Source of all values: a machine-learned model estimating the named method's output, not calculations or measurements. Some random noise has been added.

The ML-predicted r²SCAN prediction for the interfacial work of separation (both surfaces relaxed, impurity retained by the one that binds it more strongly) of Ag(001) on Si-ended V3Si(111) with oxygen at 2.6 atoms per nm² trapped beneath the film (remark: not checked against measurements) is 1.2 J m⁻².
At the ML-predicted r2SCAN+rVV10 level, the relaxed separation work for Rh(111) on YF3(010) with 1.1e15 carbon atoms per square centimetre trapped beneath the film (remark: this method failed a lab check: a work of adhesion's change between two substrates) is 0.6 J m⁻².
Question: For interstitial vanadium at the interface between Pd5B2 and Si(001) (remark: an idealized interface), what is the solute segregation energy (energy with the dopant at its preferred interface site less that with it in the semiconductor) in ML-predicted r²SCAN? Answer: about -1.6 eV.
For the relaxed work of separation (cost per unit area of detaching the film, with the impurity on the more favourable face) for the Cr(110)/KCl(110) stack with carbon at 1/4 monolayer coverage between the layers (remark: this method failed a lab check: a work of adhesion's change between two substrates), the ML-predicted r2SCAN+rVV10 value is about 0.5 J m⁻².
The ML-predicted r²SCAN result for the segregation energy (best interface site versus semiconductor bulk, negative values favour pile-up) of gallium on the Si sublattice at the interface between ZrGe and Si(001) (remark: an idealized interface) is about -1.0 eV.
In the ML-predicted r2SCAN+rVV10 description of Tl(0001) on B-ended TaB2(0001) with fluorine at a dose of 2.7e14 cm^-2 trapped beneath the film (remark: this method has passed no lab check, and failed one on pairs that react), the work of adhesion (energy per area to part the interface into relaxed surfaces, leaving the impurity where the energy is lower) is 1.5 J m⁻².
The table lists the ML-predicted HSE neutral-interstitial binding energy for a complex of one vacancy and three In on adjoining lattice sites in diamond cubic Si after capturing an extra vanadium atom between lattice sites as 1.8 eV.
[ML-predicted r²SCAN] The relaxed separation energy per unit area for the interface between In(101) and NiSi2(110) containing 0.60 ML of chlorine (remark: not checked against measurements) is about 0.5 J m⁻².
For In on Si's site next to Mn on Hf's site in HfSiO4 (I41/amd), ML-predicted HSE gives the binding energy (positive if they attract) (between neutral defects) as 0.75 eV.
ML-predicted HSE | zirconium at an interstitial site added to a vacancy with one P on neighbouring lattice sites in diamond-cubic Ge (Fd-3m) | sequential binding energy (energy with which the preformed neutral cluster holds one further neutral interstitial) | about 3.3 eV
The value we adopt for the ML-predicted r²SCAN interface segregation energy (lowest-energy interface site minus semiconductor bulk site) of selenium on the Si sublattice placed at the V3B2-on-Si(001) interface (remark: an idealized interface) is about -2.0 eV.
In the case of the oxygen interstitial at the interface that Si(110) forms with Mo (bcc) (remark: an idealized interface), the best-site segregation energy (interface minus semiconductor interior) from ML-predicted r²SCAN is about -0.1 eV.
Estimated segregation energy per atom (most stable interface position minus a position inside the semiconductor) for a single sulfur interstitial where NbNi3 meets Si(111) (remark: an idealized interface) (ML-predicted r²SCAN): about -1.84 eV.
The work of separation (relaxed, with the impurity staying on whichever surface gives the lower energy) for the Pd(001)/ZnO(10-10) interface with 1 ML of manganese (remark: this method failed a lab check: a work of adhesion's change between two substrates), according to ML-predicted r2SCAN+rVV10, is 2.6 J m⁻².
Note that the ML-predicted HSE interstitial detachment energy (cost of moving the added interstitial far from the cluster, all species neutral) for diamond cubic Si (Fd-3m) containing the B_i defect attached to a cluster of four Bi substituted next to a vacancy is 2.3 eV.
In ML-predicted r2SCAN+rVV10, the work of separation associated with Bi(0001) deposited over chlorine at 2.14 monolayer coverage on Ta-ended TaB2(0001) (remark: this method has passed no lab check, and failed one on pairs that react) is about 0.31 J m⁻².
